Surrogate-model predictions

compound  space group  system  theory  remark  result
zinc-blende InP  -  complex of a silicon atom occupying an indium site and interstitial nickel  estimated HSE06  shallow levels aren't counted  +2/+1 ionization level above the VBM 0.03 eV
beta-Ga2O3  C2/m  Ag at a site normally held by Ga with C at a site normally held by O as its nearest neighbour  ML-predicted HSE06  shallow levels aren't counted  ε(+4/+2) above the valence band maximum 2 eV
germanium  -  B on the Ge sublattice with Ag on the Ge sublattice as its nearest neighbour  ML-HSE06  shallow levels aren't counted  location of ε(0/-1) above the valence band edge 0.11 eV
wurtzite GaN  -  nearest-neighbor pair of a Ga_i interstitial and a F atom at an interstitial site  surrogate HSE06  -  binding energy of the neutral pair 3.63 eV
3C-SiC  -  As on Si's site next to Pd on C's site  estimated HSE06  -  pair binding energy for a Fermi level at mid-gap 0.66 eV
monoclinic ZrO2  -  Nb_Zr-Cl_i pair  ML-estimated HSE06  -  pair binding energy at total charge +2 -0.08 eV
ceria (CeO2)  Fm-3m  1NN complex of Cl occupying one O site with a single Sc atom replacing Ce  ML-estimated HSE06  shallow levels aren't counted  transition level above valence band (+2/0) 0.87 eV
alpha-Al2O3  R-3c  nearest-neighbour pair of one Li atom in place of a host Al atom and In at a site normally held by Al  estimated HSE06  -  binding energy (positive if they attract) (between neutral defects) 0.31 eV
ZnTe  F-43m  H(i), q = -1, zinc-blende  ML-predicted r2SCAN  -  migration enthalpy 0.86 eV
monoclinic HfO2  P21/c  vacant Hf site paired with a N interstitial  estimated HSE06  shallow levels aren't counted  -2/-3 thermodynamic level (from VBM) 3.33 eV
rutile SnO2  -  -1 state of Mn substituting Sn and migrating via a Sn vacancy  surrogate r2SCAN  -  rate-limiting migration barrier 3.17 eV
hexagonal BN  -  W on B's site next to interstitial Be  surrogate HSE06  shallow levels aren't counted  transition level above valence band (+1/0) 4.34 eV
bixbyite In2O3  -  Ni on interstitial sites in the 0 charge state  ML-predicted r2SCAN  -  migration enthalpy 0.99 eV
zinc-blende BAs  -  substitutional Mg on the B site immediately neighbouring the Cl-on-As substitution  ML-predicted HSE06  -  binding energy (attraction positive) for Cl_As(+1) + Mg_B(-1) → Cl_As–Mg_B(0) 1.55 eV
beta-Si3N4  -  interstitial K atom adjacent to one Ge atom in place of a host Si atom  ML-HSE06  shallow levels aren't counted  (-1/-3) level measured from the valence band maximum 5.77 eV
alpha-quartz SiO2  -  fluorine at an oxygen site paired with a Na_Si substitution  ML-predicted HSE06  -  binding energy (positive if they attract) (F_O(+1) + Na_Si(-1) → F_O–Na_Si(0)) 3.58 eV
rutile GeO2  -  Pd on interstitial sites with charge +4  estimated r2SCAN  -  rate-limiting migration barrier 1.97 eV
ZnSe  F-43m  P migration by the interstitial mechanism, zinc-blende, charge +5  ML-estimated HSE06  -  energy barrier for diffusion (excluding formation) 2.01 eV
α-CaF2  -  Mg_Ca substitutional defect with the Cu_i defect as its nearest neighbour  ML-HSE06  -  binding energy associated with Mg_Ca(+1) + Cu_i(+2) → Mg_Ca–Cu_i(+3) 0.42 eV
diamond (C)  -  K at an interstitial site with Se at a site normally held by C as its nearest neighbour  estimated HSE06  -  stabilization energy of the pair in Se_C(0) + K_i(+1) + e⁻ → Se_C–K_i(0) 1.05 eV
diamond cubic Si  Fd-3m  antimony on the silicon site paired with an iron interstitial  surrogate HSE06  -  association energy for Sb_Si(+1) + Fe_i(+1) → Sb_Si–Fe_i(+2) -0.4 eV
Pt  Fm-3m  Na migration by the vacancy mechanism, fcc, on Pt's site, paired with a vacancy of Pt  estimated r2SCAN  -  migration barrier 1.65 eV
romarchite (SnO)  -  one C atom in place of a host Sn atom adjacent to Ga at a site normally held by Sn  ML-estimated HSE06  -  neutral complex dissociation energy 0.38 eV
wurtzite AlN  P63mc  complex of tungsten substituting for aluminum and a Zn_Al substitution  ML-predicted HSE06  -  stabilization energy of the pair in W_Al(-1) + Zn_Al(-1) → W_Al–Zn_Al(-2) -0.4 eV
rhombohedral LaAlO3  R-3c  W on Al's site next to interstitial O  ML-estimated HSE06  -  binding energy (attraction positive) for W_Al(+2) + O_i(-2) → W_Al–O_i(0) 1.44 eV
CuAu-I ordered InGaAs2  P-4m2  complex of Cl at an As site and a vacant In site, an ordered alloy  surrogate HSE06  -  binding energy associated with Cl_As(+2) + v_In(-2) → Cl_As–v_In(0) 2.05 eV
zinc-blende AlAs  F-43m  Hf substituting for Al next to substitutional Sr on the Al sublattice  ML-HSE06  -  binding energy of the neutral pair 1.89 eV
bulk 2H-WSe2  -  single Si atom replacing Se with the C-on-Se substitution as its nearest neighbour  ML-HSE06  -  binding energy of the complex formed via C_Se(-1) + Si_Se(-1) → C_Se–Si_Se(-2) 0.26 eV
Hf0.5Zr0.5O2 in hafnia's polar orthorhombic form, with Hf and Zr in alternate (001) planes  -  Cu_Hf-Y_Hf complex  surrogate HSE06  shallow levels aren't counted  E(+2/+1) − E_VBM 0.4 eV
tetragonal SrTiO3  -  empty Ti lattice site paired with substitutional N on the O site at nearest-neighbour distance  ML-estimated HSE06  -  binding energy (attraction positive) for N_O(-1) + v_Ti(-4) → N_O–v_Ti(-5) -0.35 eV
zinc-blende GaAs  F-43m  La on Ga's site next to interstitial vanadium (V, which isn't a vacancy)  ML-estimated HSE06  -  pair binding energy (positive if bound) for (La(Ga)–vanadium(i))[0] from La(Ga)[0] + vanadium(i)[0] 0.24 eV
wurtzite ZnO  P63mc  N occupying one O site in the first coordination shell of substitutional S on the O site  surrogate HSE06  -  charge-conserving binding energy for N_O(0) + S_O(0) → N_O–S_O(0) 0.19 eV